Surrogate-model predictions

Crystal; Symmetry; Case; Functional; Remark; Result
ferroelectric orthorhombic HfO2; -; Y on the Hf site neighboring an O interstitial; surrogate hybrid DFT (HSE06); -; association energy for (Y_Hf–O_i)^{-1} from Y_Hf^{-1} + O_i^{0} (energy released on pairing) 0.3 eV
cubic BN; -; As on the N site neighboring S on the N site; ML-predicted hybrid DFT (HSE06); -; association energy for neutral defects (energy released on pairing) -0.28 eV
hexagonal La2O3; P-3m1; Mg on La's site next to N on O's site; ML-hybrid DFT (HSE06); -; association energy for (Mg_La–N_O)^{-1} from Mg_La^{-1} + N_O^{0} (energy released on pairing) 0.12 eV
zinc-blende CdTe; -; diffusion of Cd-site W via Cd vacancies, singly negative; estimated hybrid DFT (HSE06); -; migration barrier 1.75 eV
beta-Ga2O3; -; Na on the Ga site neighboring interstitial Ni; ML-hybrid DFT (HSE06); -; association energy for (Na_Ga–Ni_i)^{+2} from Na_Ga^{0} + Ni_i^{+2} (energy released on pairing) 1.08 eV
2H-MoS2; P63/mmc; I on S's site next to interstitial vanadium (V, which isn't a vacancy); ML-hybrid DFT (HSE06); shallow levels aren't counted; (0/+1) CTL above the VBM 1.33 eV
periclase (MgO); -; C on the O site neighboring an O vacancy; estimated hybrid DFT (HSE06); -; association energy for (C_O–V_O)^{0} from C_O^{-1} + V_O^{+1} (energy released on pairing) 1.13 eV
SiC; F-43m; Mo migration by the interstitial mechanism, 3C, charge +2; estimated DFT (r2SCAN); -; migration barrier 2.58 eV
α-quartz SiO2; P3221, no. 154; Cu on the Si site neighboring F on the O site; ML-predicted hybrid DFT (HSE06); shallow levels aren't counted; (−1/0) CTL above the VBM 2.19 eV
wurtzite ZnO; -; diffusion of Zn-site Zr via Zn vacancies, net charge 0; ML-predicted DFT (r2SCAN); -; migration barrier 1.62 eV
α-BeO; -; C on the O site neighboring Se on the O site; ML-estimated hybrid DFT (HSE06); shallow levels aren't counted; (−2/−1) CTL above the VBM 4.87 eV
zinc-blende SiGe; F-43m; B on Si's site next to Se on Si's site, an ordered alloy; ML-predicted hybrid DFT (HSE06); -; association energy for (B_Si–Se_Si)^{+1} from B_Si^{-1} + Se_Si^{+2} (energy released on pairing) 0.54 eV
GeO2; P3121; Fe migration by the interstitial mechanism, α-quartz, charge +1; ML-estimated DFT (r2SCAN); -; migration barrier 0.21 eV
α-Al2O3; R-3c; B on Al's site next to Na on Al's site; ML-predicted hybrid DFT (HSE06); -; association energy for (B_Al–Na_Al)^{+2} from B_Al^{+1} + Na_Al^{+1} (energy released on pairing) 0.95 eV
wurtzite GaN; -; Ni interstitial migration, triply positive; surrogate DFT (r2SCAN); -; migration barrier 1.46 eV
HfZrO4; Pc, no. 7; Na on the Hf site neighboring Y on the Zr site, ordered alloy; estimated hybrid DFT (HSE06); -; association energy for (Na_Hf–Y_Zr)^{+2} from Na_Hf^{+1} + Y_Zr^{+1} (energy released on pairing) 0.68 eV
bixbyite In2O3; -; Ga on the In site neighboring P on the O site; estimated hybrid DFT (HSE06); -; association energy for (Ga_In–P_O)^{+5} from Ga_In^{0} + P_O^{+5} (energy released on pairing) 1.11 eV
w-AlN; -; Be on the Al site neighboring Cd on the Al site; estimated hybrid DFT (HSE06); shallow levels aren't counted; (0/+1) CTL below the CBM 5.38 eV
zircon-type HfSiO4; -; As on the Hf site neighboring C on the Si site; ML-hybrid DFT (HSE06); shallow levels aren't counted; (−5/−3) CTL above the VBM 6.43 eV
CaF2; Fm-3m; Sn on Ca's site next to Ti on Ca's site; ML-predicted hybrid DFT (HSE06); shallow levels aren't counted; (+3/+4) CTL above the VBM 3.5 eV
zinc-blende GaAs; F-43m, no. 216; Ge on the Ga site neighboring In on the Ga site; estimated hybrid DFT (HSE06); -; association energy for neutral defects (energy released on pairing) 0 eV
tetragonal ZrO2; -; He interstitial migration, net charge 0; surrogate DFT (r2SCAN); -; migration barrier 1.26 eV
diamond-cubic C; -; Sb interstitial migration, singly negative; ML-predicted hybrid DFT (HSE06); -; migration barrier 4.56 eV
diamond-cubic Si; -; Ga interstitial migration, singly negative; ML-predicted DFT (r2SCAN); -; migration barrier 0.86 eV
zinc-blende InP; -; As on the In site neighboring As on the P site; ML-estimated hybrid DFT (HSE06); -; association energy for (As_In–As_P)^{+2} from As_In^{+2} + As_P^{0} (energy released on pairing) 0.16 eV
zinc-blende AlAs; -; O interstitial migration, doubly negative; surrogate DFT (r2SCAN); -; migration barrier 1.93 eV
cubic Y2O3; Ia-3; Mo on Y's site next to Nb on Y's site; surrogate hybrid DFT (HSE06); shallow levels aren't counted; (0/+1) CTL above the VBM 4.12 eV
β-Si3N4; -; Mn on the Si site neighboring interstitial Mn; ML-predicted hybrid DFT (HSE06); -; association energy for EF at the VBM (energy released on pairing) 0.04 eV
cubic BAs; F-43m; vacancy of B next to interstitial O; ML-hybrid DFT (HSE06); shallow levels aren't counted; (−2/−1) CTL above the VBM 1.53 eV
cubic Sc2O3; Ia-3; interstitial Co next to interstitial H; ML-predicted hybrid DFT (HSE06); shallow levels aren't counted; (+3/+4) CTL above the VBM 0.88 eV
fcc Al; -; diffusion of Al-site N via Al vacancies; ML-predicted DFT (r2SCAN); -; migration barrier 1.53 eV
rutile SnO2; P42/mnm, no. 136; B on the Sn site neighboring Hf on the Sn site; surrogate hybrid DFT (HSE06); -; association energy for (B_Sn–Hf_Sn)^{+2} from B_Sn^{+1} + Hf_Sn^{+1} (energy released on pairing) 0.57 eV